According to ML-r2SCAN, a (0 0 1)-oriented tetragonal Hf2In9Mg3Ni6Pt6 surface (P4mm) has a surface energy of 1.0 J/m2.

According to ML-r²SCAN+rVV10, C4H5AgN4S2 (P-1) has an electron band mass of 3 m₀.

At the ML-r²SCAN with hybrid band edges level, the a-Si0.6Al0.4O1.8–Si interface (remark: a learned potential made the glass; this method failed a lab check) shows a conduction band offset (Si0.6Al0.4O1.8 minus Si) of 2.5 eV.

At the ML-r2SCAN level, SiB2.56C0.44 glass (mass density 2.234 g cm⁻³) (remark: a learned potential made the glass) shows an ε(0) of 19.